ML-r²SCAN+rVV10 with HSE06 band edges predicts that LuTaO4(010) covered by MoP2(010) (remark: this method failed a lab check) has an n-type Schottky barrier of 1.35 eV.

ML-DFT-HSE06 predicts that F48 N7 O16 P1 Sb8 (space group No. 71) has an estimated band gap E_g of 5.37 eV.

ML-HSE06 + spin-orbit coupling gives the junction between Zn0.125Mg0.875S0.875Te0.125 and Ga0.6875Al0.3125As, (110) orientation, at the in-plane lattice constant of Cd0.625Mg0.375S (remark: this method failed a lab check) a conduction-band offset (Al0.3125Ga0.6875As minus Zn0.125Mg0.875S0.875Te0.125) of -0.34 eV.

ML-DFT-r2SCAN predicts that N2 Si2 Sn1(130) (space group No. 36) (from the bulk band edges) has an E_vac − E_VBM of 5.22 eV.

ML-r²SCAN with hybrid band edges gives an a-Mg0.8Ba0.2O gate dielectric on GaN (remark: a learned potential made the glass; this method failed a lab check) a conduction band offset (CBO, Mg0.8Ba0.2O1 relative to GaN) of 1.20 eV.

ML-DFT-r2SCAN gives Ge0.44Sb0.3Te0.26 glass (remark: a learned potential made the glass) a static relative permittivity of 34.7.

ML-r²SCAN+rVV10 gives Ba4 H1 P1 Rb1 Se9 Zn2 (space group No. 2) (temperature: 300) a directionally averaged lattice thermal conductivity κ_l at 300 K for a monoisotopic composition (Peierls–Boltzmann equation, r2SCAN) of 0.50 W/(m·K).

ML-r²SCAN with HSE06 band edges predicts that Rh2Sn on 3C-SiC(001) (remark: this method failed a lab check) has an n-type Schottky barrier of 0.84 eV.

ML-r²SCAN+rVV10 with HSE06 band edges gives monolayer Bi2Te3 on Sn(101) (remark: this method failed a lab check) an n-type Schottky barrier of -0.65 eV.

ML-DFT-PBEsol gives Mn1 N6 P2 Pa1 (space group No. 199) a K_0 of 181 GPa.

ML-r²SCAN+U gives Ce1 Li1 Mn1 O6 W1 (space group No. 160) a conduction-band effective mass of 6.2 mₑ.

ML-DFT-r2SCAN gives Al5 Ir1(100) (space group No. 65) a specific surface energy of 1.11 J/m2.